Surrogate-model predictions for known or invented materials (not simulated directly):

formula; space group; method; lowest-energy plasmon [eV]
Zr6TeC4; Cmcm; ML-DFT-r2SCAN; 19.1
Hf3Ti3ZnSe2; P-62m; ML-DFT-r2SCAN; 18.9